Compound	Symmetry	System	Theory	Remark	Charge-state transition level (0/+1) referenced to the VBM [eV]
Ir2S3	No. 60	hydrogen interstitial	ML-r2SCAN with HSE06 band edges	further charges may be stable	1.40